According to ML-r2SCAN, orthorhombic V$_4$O$_9$ (#62) has an elastic shear modulus of 45 GPa.
At the ML-r2SCAN+rVV10 level, monoclinic TlPb$_3$O$_3$F (#6) shows an elastic shear modulus of 14 GPa.
At the ML-r2SCAN+U+rVV10 level, trigonal TlZrSbO$_6$ (#149) shows an elastic shear modulus of 57 GPa.
According to ML-r2SCAN+rVV10, MgN2O4 (P21/c) has an elastic shear modulus of 26 GPa.